Predictions of a model fitted to DFT for known or invented materials.

Calculations on orthorhombic Al2 Ir2 Ni1 Ta1 (Pmma, no. 51) with ML-r2SCAN yield a formation enthalpy of -0.8 eV/atom. With ML-HSE06, we obtain for MgCdSr2O4 (I-42m) a formation enthalpy of -2.2 eV/atom. With ML-r2SCAN, we obtain for Y3Ge2Si2 (C2/m) a formation enthalpy of -0.8 eV/atom. With ML-r2SCAN, we obtain for rhombohedral Mg1 Ni4 Po2 (R-3m, no. 166) a formation enthalpy of 0.0 eV/atom.